Estimated by a model fitted to DFT

We ran ML-predicted r²SCAN+rVV10 on Ga3PO7(11-20) (R3m) deposited on beryllium telluride (110) (F-43m) and found that its work of separation W_sep is 1.28 J m-2.
We ran ML-predicted r²SCAN+rVV10 on nickel(001) in contact with magnesium tungstate (−111) (wolframite type) (remark: this method failed a lab check: a work of adhesion's change between two substrates) and found that its work of separation W_sep is 1.34 J m-2.
We ran ML-predicted r²SCAN+rVV10 on lanthanum indate (100) (Pnma) deposited on calcium cyanamide (11-20) (R-3m) and found that its work of separation W_sep is 1.27 J m-2.
We ran ML-predicted r²SCAN+rVV10 on YGe(010) (Cmcm) deposited on vanadium aluminum carbide (10-10) (P63/mmc) and found that its work of separation W_sep is 1.87 J m-2.
When ditantalum boride (001) (I4/mcm) deposited on barium orthostannate (001) (I4/mmm) is calculated with ML-predicted r²SCAN+rVV10 (remark: this method failed a lab check: work of separation), the work of separation W_sep is 0.99 J m-2.
We ran ML-predicted r²SCAN+rVV10 on titanium aluminide (110) (P4/mmm) deposited on strontium bismuth tantalate (100) (Cmc21) (remark: this method failed a lab check: work of separation) and found that its work of separation W_sep is 3.35 J m-2.
We ran ML-predicted r²SCAN+rVV10 on Y4C5(100) (Pbam) deposited on hafnium oxide (111) (Fm-3m) (remark: this method failed a lab check: work of separation) and found that its work of separation W_sep is 1.54 J m-2.
We ran ML-predicted r²SCAN+rVV10 on palladium monosilicide (101) (Pnma) deposited on LaCuO2(11-20) (R-3m) (remark: this method failed a lab check: work of separation) and found that its work of separation W_sep is 0.98 J m-2.
When Fm-3m Ag(100) on Cmcm YGe3(010) is calculated with ML-predicted r²SCAN+rVV10, the work of separation W_sep is 1.99 J m-2.
We ran ML-predicted r²SCAN+rVV10 on Fddd TiSi2(001) on Pm-3m CsBr(110) (remark: this method failed a lab check: work of separation) and found that its work of separation W_sep is 0.54 J m-2.
We ran ML-predicted r²SCAN+rVV10 on I4/m Nb5Te4(110) on I4/mcm Zr2Ni(211) and found that its work of separation W_sep is 2.04 J m-2.
We ran ML-predicted r²SCAN+rVV10 on titanium aluminide (101) in contact with Sr-ended strontium hafnate (101) (orthorhombic perovskite type) (remark: this method failed a lab check: a work of adhesion's change between two substrates) and found that its work of separation W_sep is 1.1 J m-2.
We ran ML-predicted r²SCAN+rVV10 on manganese arsenide (10-10) (P63/mmc) deposited on tungsten trioxide (001) (P4/nmm) (remark: this method failed a lab check: work of separation) and found that its work of separation W_sep is 0.77 J m-2.
When PrPt2(100) (Fd-3m) deposited on barium tungstate (001) (I41/a) is calculated with ML-predicted r²SCAN+rVV10 (remark: this method failed a lab check: work of separation), the work of separation W_sep is 1.3 J m-2.
We ran ML-predicted r²SCAN+rVV10 on Cmcm HfSi2(021) on Cmcm ZrSi2(010) and found that its work of separation W_sep is 2.99 J m-2.
When Ti3AlC(100) (Pm-3m) deposited on BaHfN2(001) (P4/nmm) is calculated with ML-predicted r²SCAN+rVV10 (remark: this method failed a lab check: work of separation), the work of separation W_sep is 1.8 J m-2.
We ran ML-predicted r²SCAN+rVV10 on Pm-3m ScPt(110) on C2/m Gd3BiO3(20-1) (remark: this method failed a lab check: work of separation) and found that its work of separation W_sep is 1.88 J m-2.
We ran ML-predicted r²SCAN+rVV10 on Co(0001) on MgF2(100) (rutile structure) (remark: this method failed a lab check: a work of adhesion's change between two substrates) and found that its work of separation W_sep is 0.37 J m-2.
When sodium(110) in contact with TiAl-ended Ti3AlN(001) (antiperovskite type) is calculated with ML-predicted r²SCAN+rVV10 (remark: this method has passed no lab check, and failed one on pairs that react), the work of separation W_sep is 1.04 J m-2.
When lanthanum fluorosulfide (101) (P4/nmm) deposited on lithium cobalt oxide (10-14) (R-3m) is calculated with ML-predicted r²SCAN+rVV10, the work of separation W_sep is 0.56 J m-2.
When P63/mmc ZrNi3(0001) on Pm-3m HfRu(110) is calculated with ML-predicted r²SCAN+rVV10, the work of separation W_sep is 4.42 J m-2.
When lithium arsenide (0001) (P63/mmc) deposited on NaHoS2(0001) (R-3m) is calculated with ML-predicted r²SCAN+rVV10, the work of separation W_sep is 0.85 J m-2.
We ran ML-predicted r²SCAN+rVV10 on TiW(110) (Fd-3m) [bcc (110)] deposited on ZrNi3(0001) (P63/mmc) and found that its work of separation W_sep is 4.56 J m-2.
We ran ML-predicted r²SCAN+rVV10 on lithium(110) in contact with zirconia(100) (polar orthorhombic hafnia structure) (remark: this method failed a lab check: a work of adhesion's change between two substrates) and found that its work of separation W_sep is 1.57 J m-2.
When I4/mmm TiAl3(101) on P42/mnm MgF2(101) is calculated with ML-predicted r²SCAN+rVV10 (remark: this method failed a lab check: work of separation), the work of separation W_sep is 0.73 J m-2.
When BaAg2(011) (Imma) deposited on thulium(0001) (P63/mmc) is calculated with ML-predicted r²SCAN+rVV10, the work of separation W_sep is 1.65 J m-2.
When scandium dodecaboride (110) (Fm-3m) deposited on zirconium triselenide (001) (P21/m) is calculated with ML-predicted r²SCAN+rVV10 (remark: this method failed a lab check: work of separation), the work of separation W_sep is 1.36 J m-2.
We ran ML-predicted r²SCAN+rVV10 on SrPd2(110) (Fd-3m) deposited on sodium oxide (110) (Fm-3m) (remark: this method failed a lab check: work of separation) and found that its work of separation W_sep is 1.47 J m-2.
We ran ML-predicted r²SCAN+rVV10 on titanium carbide (100) (Fm-3m) deposited on V2GaC(0001) (P63/mmc) and found that its work of separation W_sep is 4.53 J m-2.
We ran ML-predicted r²SCAN+rVV10 on ZrRu(110) (Pm-3m) deposited on gadolinium niobate (110) (C2/c) (remark: this method failed a lab check: work of separation) and found that its work of separation W_sep is 1.95 J m-2.
When R-3m PtCoO2(0001) on Fddd TiGe2(010) is calculated with ML-predicted r²SCAN+rVV10, the work of separation W_sep is 5.32 J m-2.
When Zn2PN3(100) (Cmc21) deposited on lead bromide (001) (Pnma) is calculated with ML-predicted r²SCAN+rVV10, the work of separation W_sep is 0.46 J m-2.